Estimated by a model fitted to DFT

- wurtzite BeO (space group P63mc), Na on Be's site next to Te on O's site: ML-predicted HSE06 E_bind (Fermi energy at mid-gap, positive if bound) 0.63 eV
- 2H-WSe₂, complex of H in an interstitial position and Ni in an interstitial position: ML-predicted HSE06 E_bind ((Hᵢ–Niᵢ)• formed from Hᵢ• + Niᵢ×, positive if bound) 0.15 eV
- WS2 (space group P63/mmc), Be migration by the interstitial mechanism, bulk 2H, charge +2: ML-estimated HSE06 migration barrier 0.64 eV
- zincblende GaP, Sb hopping between interstitial positions, q=+3: ML-r2SCAN migration barrier 1.66 eV
- ZrSiO4 (space group I41/amd), Sr on Si's site next to Y on Zr's site: ML-predicted HSE06 E_bind ((Sr_Si–Y_Zr)′′ formed from Sr_Si′ + Y_Zr′, positive if bound) -0.07 eV
- monoclinic HfO2 (space group P21/c), vacancy of Hf next to interstitial Cu: ML-estimated HSE06 E_bind ((V_Hf–Cuᵢ)• formed from V_Hf′ + Cuᵢ••, positive if bound) 2.9 eV
- hexagonal BN, complex of a Cu-for-B substitution and a Cu-for-B substitution: ML-estimated HSE06 (remark: shallow levels aren't counted) (-4/-3) transition level above the valence band 4.35 eV
- bixbyite Y₂O₃, P hopping between interstitial positions, q=+5: ML-estimated HSE06 migration barrier 3.03 eV